Machine-learned estimates follow: all values approximate what the named method would give, and none is a calculation or measurement. Some random noise has been added.

In this work, the binding energy (separated minus paired, all defects neutral) for the nearest-neighbour pair of Ta occupying one Si site and La substituting for Si in Si at the ML-estimated HSE06 level is 3.86 eV.
The ML-estimated HSE06 number for the pairing energy (isolated neutral defects minus neutral pair, positive if bound) of P on a host lattice site in the first coordination shell of substitutional Cu on the Ge site in Ge (Fd-3m) is 1.45 eV.
The ML-estimated HSE06 result for the pair binding strength (energy by which the neutral pair lies below its separate neutral constituents) of a defect pair in SiGe, ordered as zinc blende (the real alloy is random) with an interstitial S atom next to the vanadium interstitial is 1.05 eV.
This section concerns SiGe with the Zn_Si substitutional defect sitting right next to substitutional Nb on the Si site, whose pair binding energy (neutral charge states, negative if unbound) in ML-estimated HSE06 is 1.0 eV.
Method: ML-estimated HSE06; property: trap binding energy (last interstitial only, all species neutral, positive if trapped); structure: an interstitial Cr atom attached to a vacancy with three Sb on neighbouring lattice sites in Ge; value: about 2.0 eV.
We report the ML-estimated HSE06 interstitial trapping energy (energy before capture minus energy after, neutral charge states throughout) for an extra B atom between lattice sites added to a monovacancy with three Bi substituted in its first shell in Si (Fd-3m) as 3.7 eV.
With exchange and correlation described by ML-estimated HSE06, the capture energy (drop in energy on adding one neutral interstitial to the neutral cluster) for Li at an interstitial site trapped by a single Te4V defect in silicon is 0.41 eV.
Question: For the Re_Si substitutional defect adjacent to substitutional P on the Ge site in SiGe, what is the binding energy (drop in energy from two distant neutral defects to one neutral pair) in ML-estimated HSE06? Answer: about 1.78 eV.
Property: total vacancy-dopant binding energy; system: a vacant site bordered by one Te and three Sn in substitutional positions in germanium (remark: all defects neutral); ML-estimated HSE06 value: 3.6 eV.
Estimated incremental interstitial binding energy for one Al atom in an interstitial position bound to the Ga4V complex in germanium (remark: all defects neutral) (ML-estimated HSE06): about 3.9 eV.
Method: ML-estimated HSE06; property: pair binding energy (neutral charge states, negative if unbound); structure: the 1NN complex of Ca on a host lattice site with Be on a host lattice site in Ge; value: 1.7 eV.
Next is the Cu interstitial bound to the Zn4V cluster in Si, where ML-estimated HSE06 puts the trapping energy (energy released when the neutral cluster binds one more neutral interstitial) at 1.6 eV.
ML-estimated HSE06 puts the defect binding energy (pair and separate parts all uncharged, positive means bound) for P on the Si sublattice immediately neighbouring Au substituting for Si in SiGe, ordered as zinc blende (the real alloy is random) at 1.34 eV.
